Surrogate-model predictions

When the Fe-O pair (Fe_i–O_i) in zinc-blende SiGe (atomically ordered alloy) is calculated with ML-estimated hybrid DFT (HSE06) (remark: shallow levels aren't counted), the transition level below conduction band (+1/0) is 0.58 eV.
When Sb diffusing interstitially in diamond-cubic germanium (Fd-3m, cubic) (+1 charge state) is calculated with ML-estimated DFT (r2SCAN), the migration barrier is 0.78 eV.
When the Cd-W pair (Cd_Sc–W_Sc) in cubic scandium oxide (Ia-3, cubic) is calculated with estimated hybrid DFT (HSE06) (remark: shallow levels aren't counted), the transition level above valence band (-2/-3) is 5.64 eV.
We ran surrogate hybrid DFT (HSE06) on the F-C pair (F_O–C_i) in rutile germanium dioxide (P4_2/mnm, tetragonal) and found that its binding energy (positive if they attract) (F_O(+1) + C_i(0) → F_O–C_i(+1)) is 0.67 eV.
When Ge on C's site next to In on C's site in 4H-SiC (P63mc) is calculated with estimated hybrid DFT (HSE06), the binding energy (positive if they attract) (Ge_C(+1) + In_C(+2) → Ge_C–In_C(+3)) is 0.08 eV.
When the C-Si pair (C_Al–Si_Al) in θ-alumina is calculated with ML-predicted hybrid DFT (HSE06), the binding energy (positive if they attract) (C_Al(+1) + Si_Al(+1) → C_Al–Si_Al(+2)) is -0.12 eV.
When the C-In pair (C_N–In_Si) in beta-silicon nitride is calculated with ML-estimated hybrid DFT (HSE06), the binding energy (positive if they attract) (between neutral defects) is 1.69 eV.
When the Ca-Na pair (Ca_W–Na_i) in 2H-tungsten disulfide is calculated with surrogate hybrid DFT (HSE06) (remark: shallow levels aren't counted), the transition level above valence band (0/-1) is 0.19 eV.
We ran surrogate hybrid DFT (HSE06) on P on Si's site next to interstitial vanadium (V, which isn't a vacancy) in α-quartz SiO2 (P3221) and found that its binding energy (positive if they attract) (P_Si(+1) + vanadium_i(+1) → P_Si–vanadium_i(+2)) is -0.99 eV.
When the Al-Lu pair (Al_Hf–Lu_Hf) in baddeleyite-type hafnium oxide is calculated with surrogate hybrid DFT (HSE06), the binding energy (positive if they attract) (Al_Hf(-1) + Lu_Hf(-1) → Al_Hf–Lu_Hf(-2)) is -0.01 eV.
We ran estimated DFT (r2SCAN) on Te-vacancy-assisted migration of Te-site Se in zinc-blende ZnTe (F-43m, cubic) (-2 charge state) and found that its migration barrier is 2.28 eV.
We ran ML-predicted hybrid DFT (HSE06) on the Cu-Zn pair (Cu_Ga–Zn_Ga) in wurtzite gallium nitride (P6_3mc, hexagonal) and found that its binding energy (positive if they attract) (Cu_Ga(0) + Zn_Ga(-1) → Cu_Ga–Zn_Ga(-1)) is 0.19 eV.